Q: What does ML-r2SCAN give for a (010)-oriented surface of strontium palladium boride Sr5Pd14B10 (space group Fmmm)?
A: The work function φ is 3.0 eV.

Task: estimate the ML-r2SCAN result for the barium gold germanide Ba2AuGe3 (space group P-4m2).
Answer: enthalpy of formation -0.7 eV atom⁻¹

Q: What does ML-r²SCAN with hybrid band edges, after melting in r²SCAN give for the interface between a-Ga2Te3 and InGaP2 (remark: this method failed a lab check)?
A: The conduction band offset (barrier for electrons) is 1.0 eV.

Task: estimate the ML-HSE06 result for an Y-on-O substitution in BiP2O6F (space group P2_1/c) (remark: further charges may be stable).
Answer: transition level ε(0/-1) measured from the VBM 4.1 eV